| crystal | symmetry | theory | estimated band gap E_g [eV] |
|---|---|---|---|
| BaSrInAsO6 | #4 | ML-HSE06 hybrid DFT | 2.6 |